Estimates from a network trained on simulations for real and hypothetical materials (not first-principles results)

- orthorhombic barium magnesium silicide Ba2MgSi3 (#69): ML-DFT (r2SCAN) G 37 GPa
- tetragonal Zr3ZnSiRu (#123): ML-DFT (r2SCAN) bulk elastic modulus 140 GPa
- CuSbSe3 (R-3): an ML model of an optimally tuned hybrid with spin-orbit coupling estimated band-gap energy 0.4 eV
- La4Al2CrBiS12 (P21/c): ML-DFT (r2SCAN) G 33 GPa
- rhombohedral Ca3LaAsTe2Se (#160), evaluated at temperature T = 300 K: ML-r²SCAN+rVV10 κ_lat without phonon-isotope scattering 4 W/m·K
- orthorhombic Zr4SN (#74), (101) surface: ML-DFT (r2SCAN) work function 3.9 eV
- tetragonal Ag7Bi3Te8S9 (#131): ML-r²SCAN+rVV10 bulk elastic modulus 50 GPa
- tetragonal Lu-Rh-Au compound Lu5RhAu9 (#107), (116) surface: ML-DFT (r2SCAN) work function 3.9 eV
- InGaP2(100) [zincblende (110)] grown on Sc2O3(110): ML-r²SCAN+rVV10 with HSE06 band edges valence band offset ΔEv (positive if lower in Sc2O3) 2.6 eV
- triclinic K3Na2LiAsP17 (#1): ML-DFT (r2SCAN) hole effective mass mh* 5 m0
- rhombohedral Hf4GeSe9 (#166), (21-31) surface: ML-r²SCAN+rVV10 surface energy σ 0.4 J/m2
- hexagonal magnesium nickel gallium germanide MgNi4Ga5Ge2 (#182): ML-r²SCAN+rVV10 G 65 GPa
- hexagonal copper ruthenium aluminum silicide Cu3RuAl3Si2 (#189): ML-DFT (r2SCAN) G 61 GPa
- orthorhombic Li3AsSe2S2 (#70): ML-DFT (r2SCAN) hole effective mass mh* 1.1 m0
- glassy Ge23As14Sb63 (at.%): ML-r²SCAN+rVV10 (remark: a learned potential made the glass) E-modulus 36 GPa
- orthorhombic lithium nickel cobalt oxide LiNiCo2O4 (#74), (110) surface, from the bulk band edges: ML-r²SCAN+U VBM depth below vacuum 4.7 eV
- La7TiTa7SeO32 (P1), (001) surface: ML-DFT (r2SCAN) surface energy σ 0.9 J/m2
- tetragonal Cu2Sn2AsS2 (#123), (001) surface: an ML model of the study of adsorption in HSE06 (starting from r²SCAN's structures) H adsorption energy (HSE06) 0.3 eV
- amorphous Mg44Si34Al22 oxide: an ML model of a learned potential specific mass 2.7 g/cm³
- rhombohedral K4SiO (#166): ML-DFT (r2SCAN) ΔHf -0.7 eV per atom
- Lu4Cr3Bi3B6O24 (R-3m), (01-12) surface: ML-DFT (r2SCAN) VBM depth below vacuum 5.1 eV
- Zn8TeSe7 (F-43m): ML-r²SCAN+rVV10 bulk elastic modulus 65 GPa
- NbB2 on CdSe(10-10): ML-DFT (r2SCAN) energy per unit interface area 1.0 J/m2
- amorphous SiO2/HfO2 with an oxide layer of 50% Ac and 50% Th: ML-DFT (r2SCAN) (remark: a learned potential made the glass; this method failed a lab check; the HfO2 is largely crystalline) change in threshold voltage -0.51 V
- amorphous Zr52Sb40Al8 oxide: ML-r²SCAN+rVV10 (remark: a learned potential made the glass) gravimetric density 5.4 g/cm³
- orthorhombic rubidium praseodymium cadmium sulfide RbPrCdS3 (#63), evaluated at temperature T = 300 K: ML-r²SCAN+rVV10 κ_lat without phonon-isotope scattering 1.3 W/m·K
- glassy Ga10In6Te84 (at.%): ML-r²SCAN+rVV10 (remark: a learned potential made the glass) gravimetric density 5.6 g/cm³
- Pt3Ga2 (R-3m): ML-DFT (r2SCAN) estimated band-gap energy 0.0 eV
- trigonal tantalum titanium indium oxide Ta3TiIn11O26 (#162): ML-r²SCANh εs 25
- Ca on β-Ga2O3(001): ML-r²SCAN with HSE06 band edges (remark: this method failed a lab check) φBn -0.1 eV
- monoclinic Tl2Ni2TeO6 (#11): ML-r²SCAN+U G 26 GPa
- orthorhombic barium copper scandium sulfide BaCuScS3 (#63), As substituting for S (AsS): ML-hybrid DFT (HSE06) (remark: further charges may be stable) charge-state transition level (+1/0) referenced to the VBM 0.1 eV